Machine-learning estimates for materials that may not exist (not calculations):

[ML-HSE06 + spin-orbit coupling] GaAs/In0.5625Al0.4375As on InP(001) (remark: this method failed a lab check): barrier height for holes going from GaAs to In0.5625Al0.4375As = 0.40 eV
[ML-HSE06 + spin-orbit coupling] junction between Ge and InxAl1−xP (x = 0.25), coherently strained to (001)-oriented In0.0625Ga0.9375As (remark: this method failed a lab check): barrier height for holes going from Ge to In0.25Al0.75P = 1.39 eV
[ML-HSE06 + spin-orbit coupling] junction between In0.25Ga0.75As0.3125Sb0.6875 and In0.625Al0.375P0.375Sb0.625, coherently strained to (001)-oriented ZnTe (remark: this method failed a lab check): barrier height for holes going from In0.25Ga0.75As0.3125Sb0.6875 to In0.625Al0.375P0.375Sb0.625 = 0.22 eV
[ML-HSE06 + spin-orbit coupling] InAs0.8125P0.1875/InAs0.5P0.5 on InAs0.125P0.875(110) (remark: this method failed a lab check): barrier height for holes going from InAs0.8125P0.1875 to InAs0.5P0.5 = 0.20 eV